Crystal  Symmetry  System  Functional  Result
TiCd₂O₄  Cccm  at 300 K  ML-r2SCAN  four phonon percent of heat carrying phonons scattering 12.0
Ba₃Sr₃Ti₂S₁₀  P3  at 300 K  ML-r2SCAN+rVV10  heat capacity weighted anharmonic linewidth percent of frequency 3.73
P213 CoSi(110) on Fd-3m NdMg2(100), fit 4  -  -  ML-r2SCAN+rVV10  shortest distance across 2.51 Å
KAg2ScCl8  P-1  -  ML-HSE06  estimated least direct gap 1.34 eV
YTi₄(CN₂)₂N₅  R3m  -  ML-r2SCAN  cohesive energy 6.27 eV/atom
Ga₄WFe₅  P4/mmm  -  ML-r2SCAN  absorption of a small sphere in water (400 to 700 nm) 13.3 μm²/μm³
MgRhAl  P-6m2  -  ML-r2SCAN  reflectance (550 nm) 56.6 %
Ca₅V₃S₁₃  P6₃/m  -  ML-r2SCAN+U  largest atomic moment 1.06 μB
Cs₈K₃Sr₄CrF₂₄  Cm  -  ML-r2SCAN shifted to the HSE06 gap  estimated onset above band gap 1.179 eV
Mn₃Al₁₆VFe₁₆Ni₄  P3₁21  -  ML-r2SCAN  colour CIELAB (L*) 77.2
Ni₇AgPt₃  P1  -  ML-r2SCAN  spin polarisation of current 56 %
Ga3O3(VO4)  R3m  -  ML-r2SCAN  largest shear d 9.9 pC/N
CuWO₄  C2/m  -  ML-r2SCAN+U  elastic constant (C33) 179 GPa
IrPdGa2  Pmc21  -  ML-r2SCAN  mean sound speed 2.53 km/s
Cd3Te2S  Cc  at 300 K  ML-r2SCAN+rVV10  frequency below which heat is carried (90%) 53.8 cm-1
BaW₂O₆  Pnnm  -  ML-HSE06  volume 14.2 Å³/atom